Estimates for ideal, clean interfaces

With estimated r²SCAN+rVV10, we obtain for trigonal GeO2(01-11) on a tetragonal CuGaTe2(110) substrate a work of separation of 1 J/m2.
With estimated r²SCAN+rVV10, we obtain for tetragonal Ba2ZnN2(001) on a hexagonal LiO(10-12) substrate a work of separation of 1.31 J/m2.
With estimated r²SCAN+rVV10, we obtain for hexagonal AuSn(0001) on a monoclinic Hf2Te(001) substrate a work of separation of 1.44 J/m2.
Calculations on cubic CsPbF3(100) on an orthorhombic BaI2(100) substrate with estimated r²SCAN+rVV10 yield a work of separation of 0.22 J/m2.
With estimated r²SCAN+rVV10, we obtain for orthorhombic SrY2O4(001) on a cubic Lu2Ti2O7(110) substrate a work of separation of 1.5 J/m2.
Calculations on tetragonal W2B(101) on a hexagonal Cd(10-10) substrate with estimated r²SCAN+rVV10 yield a work of separation of 2.59 J/m2.
With estimated r²SCAN+rVV10, we obtain for tetragonal Pa(110) on a cubic PbSe(100) substrate (remark: this method failed a lab check: work of separation) a work of separation of 2.06 J/m2.
With estimated r²SCAN+rVV10, we obtain for cubic LaCd(110) on a cubic Th(100) substrate a work of separation of 1.75 J/m2.